ML-r2SCAN gives a neutral vacant N site in trigonal TiBi$_{4}$O$_{2}$N$_{4}$ (#143) (N-rich) a defect formation enthalpy ΔH$_{f}$ of 1.0 eV.
ML-r2SCAN predicts that (Ca,Tm)O$_{x}$-inserted amorphous SiO$_{2}$/HfO$_{2}$ (inserted cations: 50% Ca, 50% Tm) (remark: a learned potential made the glass; this method failed a lab check; the HfO2 is largely crystalline) has a ΔV$_{th}$ of -0.60 V.